{"formula": "La₃Re₁₈Sn₇Ir₅W₃", "sg": "R3̄m, rhombohedral", "xc": "ML-r2SCAN", "density of electronic states at ε_F [per eV per atom]": 0.612}
{"formula": "Sr-In-Ni-Pd compound Sr₂InNiPd", "sg": "P3m1, trigonal", "xc": "ML-r2SCAN", "density of electronic states at ε_F [per eV per atom]": 0.656}
{"formula": "Ca-Mg-Ni compound CaMgNi", "sg": "C2/m, monoclinic", "xc": "ML-r2SCAN", "density of electronic states at ε_F [per eV per atom]": 0.548}
{"formula": "La5Au2", "sg": "C2/c", "xc": "ML-r2SCAN", "density of electronic states at ε_F [per eV per atom]": 1.04}
{"formula": "DyPo", "sg": "Pm3̄m, cubic", "xc": "ML-r2SCAN", "density of electronic states at ε_F [per eV per atom]": 0.604}
{"formula": "ruthenium indium silicide Ru₃In₂Si₆", "sg": "P1̄, triclinic", "xc": "ML-r2SCAN", "density of electronic states at ε_F [per eV per atom]": 0.200}
{"formula": "Ti2BaZrN", "sg": "P4/mmm", "xc": "ML-r2SCAN", "density of electronic states at ε_F [per eV per atom]": 0.627}
{"formula": "Ba-Fe-Ag compound BaFe₄Ag₆", "sg": "I4̄2m, tetragonal", "xc": "ML-r2SCAN", "density of electronic states at ε_F [per eV per atom]": 0.564}
{"formula": "Pd6Au3Te", "sg": "P21/m", "xc": "ML-r2SCAN", "density of electronic states at ε_F [per eV per atom]": 0.450}
{"formula": "La₆SnSi₂Te₃", "sg": "C2/m, monoclinic", "xc": "ML-r²SCAN+rVV10", "density of electronic states at ε_F [per eV per atom]": 0.131}
{"formula": "nickel platinum germanide Ni₂Pt₈Ge", "sg": "C2/m, monoclinic", "xc": "ML-r2SCAN", "density of electronic states at ε_F [per eV per atom]": 0.81}
{"formula": "UFe₂SiC", "sg": "Cmcm, orthorhombic", "xc": "ML-r2SCAN", "density of electronic states at ε_F [per eV per atom]": 0.533}
{"formula": "SrZr₂Nb₆W₆C₅", "sg": "I4/mmm, tetragonal", "xc": "ML-r2SCAN", "density of electronic states at ε_F [per eV per atom]": 0.463}
{"formula": "VCu₃Sb₄As", "sg": "Pmm2, orthorhombic", "xc": "ML-r2SCAN", "density of electronic states at ε_F [per eV per atom]": 0.337}
{"formula": "Ta₉Mn₆V₅Te₁₆Mo₃O₃₀", "sg": "Pm, monoclinic", "xc": "ML-r²SCAN+rVV10", "density of electronic states at ε_F [per eV per atom]": 0.121}
{"formula": "LaMgZn2", "sg": "Pnma", "xc": "ML-r2SCAN", "density of electronic states at ε_F [per eV per atom]": 0.574}